These calculated values have been blurred a little, so none is exact.

The table lists the approximate r2SCAN segregation energy E_seg from the Si0.75Ge0.25 interior for As substituting for Ge or Si at the Si0.75Ge0.25/Si(001) heterointerface (1.69 x 10^14 cm^-2) (remark: the alloy is an ordered stand-in) as about 0.07 eV.
In this work, the shift in the Schottky barrier for electrons for substitutional Al_Si on the film side of the a-Ti0.50(Si,Ge)0.50/Si0.5Ge0.5 interface (wide sample 3, site 11, coordination: 7 Ti + 3 Si) at the approximate r2SCAN (VASP, relaxed) level is about -0.03 eV.
For the Si-site B impurity in the amorphous overlayer of Ti0.50(Si,Ge)0.50/Si0.5Ge0.5 contact sample #4 (site #4, neighbors Ti ×3, Ge ×2, Si ×2), we find the approximate HSE06 + spin-orbit coupling segregation energy relative to the bulk to be -0.7 eV.
At the approximate HSE06 level, the impurity energy at the interface relative to the Ge interior for the Li interstitial at the interface between Ge and the Si(001) substrate (1.69 x 10^14 cm^-2) is -0.1 eV.
Method: approximate r2SCAN; property: segregation energy E_seg from the Si0.5Ge0.5 interior; structure: indium replacing germanium or silicon at the interface of Si0.5Ge0.5 grown on (001)-oriented germanium (0.78 x 10^14 cm^-2) (remark: the alloy is an ordered stand-in); value: about -0.09 eV.
The approximate r2SCAN+rVV10 with HSE06 band edges functional places the conduction-band edge of CrSBr above that of CaMgC2O6 for orthorhombic CrSBr (001)/rhombohedral CaMgC2O6 (10-11) at about -4.67 eV.
The approximate HSE06 functional places the E_bind (neutral defects, positive if bound) for Lu on Hf's site next to Sc on Hf's site in monoclinic HfO2 (P21/c) at about 0.75 eV.
The table lists the approximate HSE06 energy difference ΔE (Ge site in the bulk-like region of Si0.75Ge0.25 minus main interfacial site) for Sb substituting for Ge or Si at the Si/Si0.75Ge0.25(001) interface (1.66 x 10^14 cm^-2) (remark: the alloy is an ordered stand-in) as about 0.01 eV.
Entry for a complex of Mg-site Al and a vacancy on the O sublattice in magnesium oxide (Fm-3m): approximate PBE0 (2+/1+) defect level above the top of the valence band = 3.81 eV.
If you need the segregation energy relative to the bulk for substitutional S on Si site 1 of plane 3, with 4 Si nearest neighbors, in wide sample 7 of an amorphous Ti0.50Si0.50 contact to Si, approximate HSE06 + spin-orbit coupling gives -1.85 eV.
For a complex of Zr-site Si and a vacancy on the O sublattice in m-zirconium dioxide, the (1−/2−) defect level above the top of the valence band at the approximate r2SCAN level of theory is 3.85 eV.
The approximate r2SCAN+rVV10 with HSE06 band edges result for the conduction-band edge of Bi2Se3 above that of HfNBr of a Bi2Se3/HfNBr van der Waals heterostructure is about -1.0 eV.
Question: For a complex of Al-site Mg and O-site N in rhombohedral perovskite LAO (remark: Mg_Al–N_O(+1) has rearranged away from the named sites; the host may rearrange around Mg_Al–N_O(+1)), what is the (1+/1−) defect level above the top of the valence band in approximate PBE0? Answer: about 2.0 eV.
The conduction-band edge of In0.9375Al0.0625P above that of In0.75Al0.25As0.375P0.625 obtained with approximate HSE06 + spin-orbit coupling for In0.75Al0.25As0.375P0.625/Al0.0625In0.9375P, (001) orientation, at the in-plane lattice constant of In0.9375Al0.0625P is about -0.3 eV.
With approximate HSE06, the E_bind (neutral defects, positive if bound) for Al on In's site next to Zn on In's site in bixbyite In2O3 (Ia-3) is about 0.34 eV.
For the segregation energy relative to the bulk of the Sb-for-Si substitution in layer 2 of a-Ti0.50Si0.50/Si interface sample 9 (site 3, NN: 2 Ti + 3 Si), approximate r2SCAN (VASP, relaxed, spin orbit: False) yields -0.22 eV.
We report the approximate HSE06 (2+/1+) defect level below the bottom of the conduction band for a vacancy on the N sublattice in w-aluminum nitride as about 4.7 eV.
The short answer is that the approximate r2SCAN upper bound on the 3D migration barrier for the Au–vacancy pair moving on the Ti sublattice in hcp titanium is about 1.17 eV.
